Output of a DFT surrogate for possibly hypothetical materials.

ML-r2SCAN+rVV10 with HSE06 band edges run on film of lanthanum(001) on K-terminated potassium magnesium fluoride (001) finished: n-type barrier height = 2.3 eV
ML-r²SCAN run on PdSn/4H-SiC(0001) Schottky contact finished: γ_int = 1.7 J/m2
ML-r2SCAN+rVV10 run on film of tin(100) on lithium tantalate (10−10) (remark: this method failed a lab check) finished: ideal work of separation (W_sep) = 0.4 J/m2
ML-r²SCAN run on amorphous Sb96Ti4 oxide (remark: a learned potential made the glass) finished: energy of formation per atom = -1.8 eV/atom
ML-r²SCAN run on Na6O(PO4)Br [F-43m] finished: direction-averaged phonon thermal conductivity of the isotopically pure crystal at room temperature from the Boltzmann transport equation with r2SCAN = 1.5 W m⁻¹ K⁻¹
ML-RPBE run on WNiP(11-21) surface [P-62m, No. 189] finished: H adsorption energy (RPBE) = -0.7 eV
ML-r2SCAN+rVV10 run on CdIn4As4S(11-20) surface [R3m, No. 160] finished: ionisation energy = 5.2 eV
ML-r²SCAN run on Sn [I41/amd], dilute Y solute finished: impurity solution energy relative to its pure element = -1.2 eV
ML-r²SCAN run on Er2Zr2Nb2Co2Sn [Pm, No. 6] finished: shear modulus = 45 GPa
ML-r²SCAN run on InCoZn [Imma] finished: heat of formation = 0.0 eV/atom
ML-r2SCAN+U run on Y2NiSiO6(010) surface [Pca21, No. 29], from the bulk band edges finished: ionisation energy = 6.5 eV
ML-PBEsol run on Y3Ge2 [R-3, No. 148] finished: shear modulus = 39 GPa
ML-r²SCAN run on amorphous SiO2/HfO2 with an oxide layer of 75% Tb and 25% Ti (remark: a learned potential made the glass; this method failed a lab check; the HfO2 is largely crystalline) finished: Vt shift = -0.30 V
ML-r2SCAN with HSE06 band edges run on Ta2AlC/boron arsenide (110) Schottky contact (remark: this method failed a lab check) finished: n-type barrier height = 1.3 eV
ML-r2SCAN+rVV10 run on C13H21Br2FP2Ga [P-1, No. 2] finished: effective mass of holes = 8 m_e
ML-r²SCAN run on K5Li2Nb5RuO18 [Imm2, No. 44] finished: static εr = 63
ML-r²SCAN run on Ca3Co3(AsO4)4 [P21/c] (remark: without LO-TO splitting) finished: maximum zone-center phonon frequency (no LO-TO splitting) = 902 cm-1
ML-r²SCAN run on NiPdCuGa [Pm, No. 6] finished: predicted Eg = 0.0 eV
ML-r2SCAN with hybrid band edges run on SiGe3/a-Al0.8Si0.2O1.6 interface (remark: a learned potential made the glass; this method failed a lab check) finished: conduction band discontinuity (Al0.8Si0.2O1.6 relative to SiGe3) = 2.7 eV
ML-r²SCAN run on W48Ir47Pt5 metallic glass (remark: a learned potential made the glass) finished: mass density = 16.3 g/cm³
ML-r²SCAN run on Mg3Be2Zn4As6 [P1, No. 1] finished: static εr = 22
ML-HSE06 run on NaZnSbSe4(120) surface [I-4, No. 82], from the bulk band edges finished: ionisation energy = 6.3 eV
ML-r²SCAN run on H15C14N2Cl3O2 [P212121], C and N on each other's sites, charge: 0 finished: close anti-site pair energy = 1.5 eV
ML-r2SCAN with hybrid band edges run on gallium phosphide/a-Ga0.8B0.2O1.5 interface (remark: a learned potential made the glass; this method failed a lab check) finished: conduction band discontinuity (Ga0.8B0.2O1.5 relative to GaP) = 0.0 eV